Surrogate-model predictions

Formula	Case	Functional	Result
SiC	-2 state of Ca on the C site paired with a C vacancy, 4H	estimated r2SCAN	migration barrier 4.28 eV
monoclinic HfO2	one Ta atom in place of a host Hf atom next to substitutional Na on the Hf site	estimated HSE06	energy gain upon Na_Hf(0) + Ta_Hf(+1) → Na_Hf–Ta_Hf(+1) 0.18 eV